Estimated by a model fitted to DFT

## orthorhombic YSi (001)/trigonal ZrTe2 (0001) stack
ML-predicted r2SCAN+rVV10 results
work per unit area to separate the interface into two free surfaces: 0.93 J/m^2

## tetragonal TaNi2 (112)/orthorhombic Si2CN4 (100) stack
ML-predicted r2SCAN+rVV10 results
remark: this method failed a lab check: work of separation
work per unit area to separate the interface into two free surfaces: 2.56 J/m^2

## orthorhombic Hf3AlN (001)/orthorhombic MgB4 (001) stack
ML-predicted r2SCAN+rVV10 results
remark: this method failed a lab check: work of separation
work per unit area to separate the interface into two free surfaces: 3.88 J/m^2

## trigonal CaCd2As2 (0001)/rhombohedral KErS2 (10-14) stack
ML-predicted r2SCAN+rVV10 results
work per unit area to separate the interface into two free surfaces: 0.69 J/m^2

## orthorhombic Cr3C2 (001)/tetragonal Sr3Ti2O7 (001) stack
ML-predicted r2SCAN+rVV10 results
remark: this method failed a lab check: work of separation
work per unit area to separate the interface into two free surfaces: 1.28 J/m^2

## P63/mmc BN(0001) on I-42d SiO2(101)
ML-predicted r2SCAN+rVV10 results
work per unit area to separate the interface into two free surfaces: 0.19 J/m^2

## tetragonal BaHCl (001)/tetragonal AgInS2 (101) stack
ML-predicted r2SCAN+rVV10 results
work per unit area to separate the interface into two free surfaces: 0.32 J/m^2

## P-3m1 SrZn2As2(10-11) on P4mm BaTiO3(100)
ML-predicted r2SCAN+rVV10 results
work per unit area to separate the interface into two free surfaces: 1.19 J/m^2

## rhombohedral ScCl3 (0001)/cubic ZrO2 (111) stack
ML-predicted r2SCAN+rVV10 results
work per unit area to separate the interface into two free surfaces: 0.33 J/m^2

## Im-3m K(110) on P-6m2 GaSe(0001)
ML-predicted r2SCAN+rVV10 results
remark: this method failed a lab check: work of separation
work per unit area to separate the interface into two free surfaces: 0.5 J/m^2

## orthorhombic CuSe2 (101)/cubic Ti3AlC (110) stack
ML-predicted r2SCAN+rVV10 results
work per unit area to separate the interface into two free surfaces: 4.41 J/m^2

## Fm-3m TiN(100) on P4/nmm BiOF(001)
ML-predicted r2SCAN+rVV10 results
remark: this method failed a lab check: work of separation
work per unit area to separate the interface into two free surfaces: 0.88 J/m^2